Learned estimates of DFT results for materials that may not exist (not first-principles results):

With ML-r2SCAN, we obtain for an amorphous SiO2–HfO2 dielectric stack whose La–V–O interlayer contains 10.9×10¹⁴ cations per square centimetre (50% La and 50% V) (remark: a learned potential made the glass; this method failed a lab check; the HfO2 is largely crystalline) a gate threshold voltage shift of -0.386 V. Calculations on amorphous SiO2/HfO2 with a mixed-oxide dipole layer (75% Ce, 25% Nb) with ML-r2SCAN (remark: a learned potential made the glass; this method failed a lab check; the HfO2 is largely crystalline) yield a gate threshold voltage shift of -0.467 V. With ML-r2SCAN, we obtain for amorphous SiO2/HfO2 with a mixed-oxide dipole layer (75% Be, 25% Mg) (remark: a learned potential made the glass; this method failed a lab check; the HfO2 is largely crystalline) a gate threshold voltage shift of -0.029 V. With ML-r2SCAN, we obtain for amorphous SiO2/HfO2 with a mixed-oxide dipole layer (50% Na, 50% Gd) (remark: a learned potential made the glass; this method failed a lab check; the HfO2 is largely crystalline) a gate threshold voltage shift of -1.102 V.